{"formula": "Y2BiOs3 (131) surface", "sg": "C2/m, No. 12", "xc": "ML-r²SCAN", "electron work function [eV]": 3.74}
{"formula": "HfW7C12 (0001) surface", "sg": "P-31m, No. 162", "xc": "ML-r²SCAN", "electron work function [eV]": 4.55}